Estimates from a network trained on simulations for known or invented materials (not simulated directly).

- Ir13Se24 (space group P42/m), (110) surface: ML-r²SCAN surface energy per unit area 0.86 J/m²
- Ca2ZrO4 (space group Pbam), Mn on Ca's site: ML-r²SCAN with HSE06 band edges (remark: further charges may be stable) E(0/-) - E_VBM 4.88 eV